Estimates for ideal, clean interfaces

Formula & Functional & Remark & Result \\
\hline
Nb$_2$AlC(0001) on TaS$_2$(0001) & ML-predicted r²SCAN+rVV10 & - & separation work 3 J/m² \\
SrAgP(10$\bar{1}$4) on ZnAs(001) & ML-predicted r²SCAN+rVV10 & - & separation work 0.8 J/m² \\
I4/mcm V5Si3(110) on P-4m2 HgCdTe2(001) [zincblende (100)] & ML-predicted r²SCAN+rVV10 & this method failed a lab check: work of separation & separation work 2.2 J/m² \\
P63/mmc SrAgP(10-10) on P63mc InN(10-10) & ML-predicted r²SCAN+rVV10 & - & separation work 0.9 J/m² \\
Ta(100) on LaRh$_2$(100) & ML-predicted r²SCAN+rVV10 & - & separation work 4.1 J/m² \\
Immm Rb2PtS2(001) on P63mc CdSe(11-20) & ML-predicted r²SCAN+rVV10 & - & separation work 0.3 J/m² \\
V(110) on O-ended PdCoO2(0001) (delafossite structure) & ML-predicted r²SCAN+rVV10 & this method has passed no lab check, and failed one on pairs that react & ideal work of separation (W$_{sep}$) 6.4 J/m² \\
Ti$_2$AlN(0001) on hexagonal ZnS(0001)A [4H polytype] & ML-predicted r²SCAN+rVV10 & this method failed a lab check: work of separation & separation work 2.2 J/m² \\
Sn(110) on PdAs$_2$(110) & ML-predicted r²SCAN+rVV10 & - & separation work 1.5 J/m² \\
Fm-3m NiSi2(111) on I4/mmm RbAgO(110) & ML-predicted r²SCAN+rVV10 & this method failed a lab check: work of separation & separation work 0.5 J/m² \\
Fm-3m ScSe(100) on P63/mmc Ta2GaC(0001) & ML-predicted r²SCAN+rVV10 & - & separation work 2.3 J/m² \\
MnIr(110) on HfTe$_2$(0001) & ML-predicted r²SCAN+rVV10 & - & separation work 1.3 J/m² \\
VP(10$\bar{1}$0) on NbAu$_2$(10$\bar{1}$0) & ML-predicted r²SCAN+rVV10 & - & separation work 4 J/m² \\
Pnma Co2Si(001) on P63/mmc Zr3Al3C5(0001) & ML-predicted r²SCAN+rVV10 & - & separation work 3.1 J/m² \\
TaRu(111) on NaScO$_2$(10$\bar{1}$4) & ML-predicted r²SCAN+rVV10 & this method failed a lab check: work of separation & separation work 1.4 J/m² \\
TiC(100) on Ta$_2$Se(001) & ML-predicted r²SCAN+rVV10 & - & separation work 0.5 J/m² \\